About these data: all values are estimated by a machine-learned model of the named method and are neither calculated nor measured. Some random noise has been added.

We consider Ag (111) bonded to OsO2 (101) with C at 1/2 monolayer coverage in between (remark: this method has passed no lab check, and failed one on pairs that react), for which the surrogate r2SCAN+rVV10 relaxed work of separation is 0.8 J m⁻².
For reference, the surrogate r2SCAN+rVV10 relaxed separation work (lower of the values for leaving the impurity on the film or on the substrate) for the Au (111)/Y2SiO5 (-111) interface with O impurities at 4.0e14 cm⁻² (remark: this method failed a lab check: a work of adhesion's change between two substrates) is about 1.1 J m⁻².
As for an interface holding an amount of Cl equivalent to 0.31 ML between Ni (001) and TiN (001) (remark: this method has passed no lab check, and failed one on pairs that react), the relaxed work of separation (cost per unit area of detaching the film, with the impurity on the more favourable face) with surrogate r2SCAN+rVV10 comes out at about 0.84 J m⁻².
Surrogate r2SCAN relaxed film-substrate work of separation for CuZn (110)/TaSi2 (11-21) with Zr at an areal density of 13.9 nm^-2 between film and substrate (remark: not checked against measurements): 2.7 J m⁻².
Density functional theory with surrogate r2SCAN puts the relaxed separation work (lower of the values for leaving the impurity on the film or on the substrate) for In (101) bonded to TiSi (001) with F at a dose of 9.3e14 cm^-2 in between (remark: not checked against measurements) at 0.50 J m⁻².
The surrogate r2SCAN result for the work of separation (relaxed, with the impurity staying on whichever surface gives the lower energy) of a layer of Nb (110) on a substrate of HfSi2 (111) with 14.0 atoms/nm² of O sandwiched between them (remark: not checked against measurements) is 0.8 J m⁻².
Next is the Cr (110)/NbN (001) stack with S at 10.3 atoms per nm² between the layers (remark: this method has passed no lab check, and failed one on pairs that react), where surrogate r2SCAN+rVV10 puts the separation energy per unit area (after relaxation, impurity kept on the side that minimizes the energy) at 1.2 J m⁻².
With surrogate r2SCAN+rVV10, the interfacial work of separation (both surfaces relaxed, impurity retained by the one that binds it more strongly) for the CuAu (101)/Li3PO4 (110) interface with Cl at a coverage of 0.42 ML (remark: this method failed a lab check: a work of adhesion's change between two substrates) is about 0.4 J m⁻².
Note on Ta2C (01-11) covered first with 4.8 atoms of Mn per square nanometre and then with Ce (001) (remark: not checked against measurements): interfacial work of separation with surrogate r2SCAN is about 3.26 J m⁻².
For the Ca (111)/TaN-terminated Ta2N (-12-11) stack with a sheet density of 1.2e15 Cr atoms per cm² between the layers (remark: not checked against measurements), the relaxed work of separation at the surrogate r2SCAN level of theory is 2.20 J m⁻².
Q: What is the surrogate r2SCAN relaxed interfacial work of separation for the Ag (111)/YF3 (001) boundary decorated with S at a dose of 1.1e15 cm^-2 (remark: not checked against measurements)? A: 0.0 J m⁻².
Estimated relaxed work of separation (impurity left on the energetically preferred surface) for an interface holding O impurities at 1.1e15 cm⁻² between Ir (111) and RuO2 (110) (remark: not checked against measurements) (surrogate r2SCAN): 0.1 J m⁻².
Surrogate r2SCAN+rVV10 | an interface holding H at a dose of 1.3e15 cm^-2 between Co (0001) and Ta-terminated tungsten carbide-structured TaN (10-11) (remark: this method has passed no lab check, and failed one on pairs that react) | relaxed film-substrate work of separation | 2.9 J m⁻²
